1. K4UO5 [I4/m]: ML-DFT-r2SCAN hole mass 6.5 m_e
2. amorphous SiO2–MgO–Al2O3–La2O3 (65.2 mol% SiO2, 26.1 mol% MgO, 4.9 mol% Al2O3, 3.8 mol% La2O3): an ML model of a learned potential density 2.78 g/cm³
3. CsCdI3 [P63/mmc]: ML-DFT-HSE06 electronic permittivity 3.89
4. Ca3Ti6Ag2Pt6Au7 [C2/m]: ML-DFT-r2SCAN energy of formation -0.73 eV/atom
5. AlGaAs2S2O14 [P-3]: ML-r²SCAN+U+rVV10 estimated band gap 4.27 eV
6. LaCu3Mo6As2S6 [Pma2]: ML-PBE0 estimated band gap 1.24 eV
7. cubic perovskite NaNbO3: ML-DFT-r2SCAN electronic permittivity by r2SCAN 5.43
8. Zn2NiCu3Pb4 [P2/m]: ML-DFT-r2SCAN energy of formation 0.07 eV/atom
9. LiBaAl3N4 [I41/a]: ML-evGW0 estimated band gap 4.39 eV
10. Y12AlGa3 [P31m]: ML-DFT-r2SCAN plasma frequency 1.46 eV
11. (0001) ScAl3C3 surface [P63/mmc], from the bulk band edges: ML-DFT-HSE06 ionization energy 1.99 eV
12. amorphous Al0.55Sr0.26Nb0.19O1.45N0.08: ML-r²SCAN with HSE06's shift (remark: a learned potential made the glass; this method failed a lab check) estimated Tauc gap 4.59 eV
13. CaLaMnNbO6 [P21]: ML-r²SCAN+U mean electron mass 6.0 m_e
14. Mg31NiO32 [Pm-3m]: ML-r²SCAN+U mean electron mass 22.2 m_e
15. NbRuPdPt [Pmmm]: ML-DFT-r2SCAN bulk modulus 264 GPa
16. Ba4TiSn2O12 [P63mc]: ML-DFT-r2SCAN estimated band gap 2.02 eV
17. Nb(110) in contact with WSi2(101): ML-r²SCAN+rVV10 (remark: this method failed a lab check) work of separation 4.33 J/m²
18. Y3Al5O12(110)/Si(110) stack, lattice match 4: ML-r²SCAN+rVV10 (remark: this method failed a lab check) work of separation 1.94 J/m²
19. (10-1) In3U2Ru4 surface [C2/m]: ML-DFT-r2SCAN surface energy 1.19 J/m2
20. BaY2TiO6 [C2/m]: ML-HSE06, on the structure from r²SCAN electronic permittivity in HSE06 3.75
21. amorphous La48Te44Mn8 oxide: ML-r²SCAN+rVV10 (remark: a learned potential made the glass) formation energy -2.43 eV/atom
22. ZrVS4 [C2/m]: ML-r²SCAN+rVV10 bulk modulus 38.5 GPa
23. ScGaAl2O6 [Pna21]: ML-DFT-r2SCAN (remark: without LO-TO splitting) top optical phonon 842 cm-1
24. GaAs0.6875Sb0.3125/In0.5625Al0.4375As0.9375P0.0625 interface on a (001) GaAs substrate: ML-HSE06+SOC (remark: this method failed a lab check) hole barrier from the first layer into the second 0.55 eV
25. amorphous SiO2-Y2O3 (molar ratio 98:2): ML-DFT-r2SCAN (remark: a learned potential made the glass) estimated gap with tail states 5.22 eV
26. Sr8Cu3Sn4N5 [Immm], (010) surface: ML-DFT-r2SCAN surface energy 0.74 J/m2
27. Ho2ZnS4 [Pnma]: ML-r²SCAN+rVV10 hole mass 0.88 m_e
28. Sm4Ga6CoNi [Pmm2]: ML-DFT-r2SCAN (remark: 4f levels left out) estimated band gap 0.00 eV
29. amorphous Pd71Al15Ta14 oxide: ML-r²SCAN+rVV10 (remark: a learned potential made the glass) Young's modulus 84 GPa
30. KSbO3/KTa0.25Nb0.75O3 interface on a (001) KTaO3 substrate: an ML model of a dielectric-dependent hybrid+SOC (remark: this method failed a lab check) hole barrier from the first layer into the second -0.22 eV
31. Mg4PdBi [C2/c]: ML-DFT-r2SCAN plasma frequency 3.52 eV
32. LaSi2NiSn2As8 [P-3m1]: ML-DFT-r2SCAN plasma frequency 2.45 eV